Estimates, from a fitted model

Columns: ML-estimated lattice component of the thermal conductivity [W/(m K)]; ML-estimated formation enthalpy [eV/atom]; ML-estimated incompressibility [GPa]
In2.0225Ga0.0625Se3 1.30, -0.64, 33
SnBiTe3 0.58, -0.23, 35
IrSi0.93Ge0.07 4.85, -0.65, 230
Nb2CrS4 6.1, -1.19, 100
EuTiSn 3.22, -0.61, 48
Cr0.48Mn0.52Sb 3.18, -0.19, 54
NaZnInS3 3.00, -1.02, 37
Pr0.91Os4Sb11.67P0.3 1.59, -0.24, 110
Sr14Tm3Sb3Pt9 1.31, -0.92, 49
GeIn3SbS7 1.04, -0.60, 32
CuIn0.5Al0.5Te2 4.28, -0.40, 48
Ba2Li3CdSb3 1.67, -0.87, 34
MgTl2Te 0.92, -0.37, 30
Ta0.81Fe0.5Ru0.5Al 7.8, -0.43, 210
Ba0.995Cr0.005Te 5.2, -2.01, 33
Fe0.36Co0.64Si 8.0, -0.45, 210
CrAs0.2Sb0.8 4.87, -0.10, 90
Zn0.8Fe0.2S (F-43m) 11.5, -0.92, 72
TmCoGe 5.8, -0.72, 120
LiSb6Te6Pd10 0.83, -0.47, 78
Zn3GeO 2.12, -0.49, 78
Nb0.782V0.068CoSb (F-43m) 3.56, -0.34, 140
SrLaMg3Zn2Sb5 1.61, -0.67, 45
ordered NiSe0.5Te0.5 (P6_3mc) 2.65, -0.29, 90